GeSnTe3 [No. 162], Ge–Sn antisite pair, charge: 0 / ML-r²SCAN+rVV10 / antisite pair formation energy (nearby sites) 0.6 eV